* BiCuS$_2$ in P1: ML-r2SCAN shifted to the HSE06 gap+SOC efficiency of an ideal solar cell 0.5 μm thick by direct absorption 24.5 %
* Mg2Sc2O7 in P21/c: ML-r2SCAN+SOC conduction spin splitting 0.0 meV